## copper telluride CuTe3 [No. 139]
ML-r2SCAN+rVV10 results
DOS(EF) (with SOC): 0.434 per eV per atom